Surrogate-model predictions

| compound | symmetry | case | theory | remark | result |
|---|---|---|---|---|---|
| monoclinic HfO2 | - | Y at a site normally held by Hf next to the Re-on-Hf substitution | ML-predicted HSE06 | shallow levels aren't counted | CBM-referenced depth of ε(+1/0) 2.9 eV |
| diamond cubic Si | - | Te on the Si site next to a Li_i interstitial | ML-estimated HSE06 | - | binding energy (positive if they attract) (Te_Si(0) + Li_i(+1) → Te_Si–Li_i(+1)) 0.43 eV |
| CoSi2 | Fm-3m | Fe_Co-V_Co pair, fluorite-type | surrogate r2SCAN | - | migration barrier 2.67 eV |
| θ-Al2O3 | - | nearest-neighbour pair of Fe at a site normally held by Al and Na at a site normally held by Al | ML-estimated HSE06 | - | binding energy, neutral complex from neutral partners 0.85 eV |
| bixbyite In2O3 | - | Ga on O's site next to W on In's site | ML-predicted HSE06 | - | charge-neutral pair binding energy 2.78 eV |
| C | Fd-3m | Zn migration by the vacancy mechanism, diamond-cubic, on C's site, paired with a vacancy of C, charge +2 | ML-predicted r2SCAN | - | migration energy 7.2 eV |
| hexagonal GaN | - | As on Ga's site next to K on Ga's site | surrogate HSE06 | - | fixed-charge binding energy (q = 0) 2.12 eV |
| hafnon, HfSiO4 | - | interstitial Na next to interstitial Si | ML-predicted HSE06 | shallow levels aren't counted | transition level for +5/+3 relative to the VBM 3.16 eV |